Surrogate-model predictions

4H-SiC, Pd occupying one C site and Sc on the Si sublattice side by side by estimated HSE06 => binding energy (positive if they attract) (Pd_C(+1) + Sc_Si(0) → Pd_C–Sc_Si(+1)) 1.83 eV
α-Al2O3, substitutional tin on the aluminum sublattice beside carbon substituting for oxygen by ML-predicted HSE06 => neutral binding energy 3.95 eV
zinc-blende GaAs, Ta_i [+5] by ML-HSE06 => long-range migration barrier 2.5 eV
SiO2 (P3221), interstitial Bi atom in the +1 charge state, α-quartz by surrogate r2SCAN => activation energy for migration 0.48 eV
monoclinic HfO2, Re in place of one Hf atom next to interstitial Co by ML-predicted HSE06 (remark: shallow levels aren't counted) => location of ε(+1/0) above the valence band edge 3.92 eV
Ga2O3 (C2/m), Nb migration by the interstitial mechanism, β-phase, charge +5 by estimated r2SCAN => migration barrier 1.61 eV
zinc-blende ZnS, nearest-neighbor pair of a Be atom at an interstitial site and N in place of one S atom by estimated HSE06 => stabilization energy of the pair in N_S(-1) + Be_i(+2) → N_S–Be_i(+1) 2.08 eV
wurtzite AlN, O on N's site next to interstitial Ni by ML-HSE06 => binding energy evaluated at mid-gap 0.35 eV